ML-r²SCAN+rVV10 gives Y2SrAs3 (P-3m1) a DOS at the Fermi level of 0.564 per eV per atom.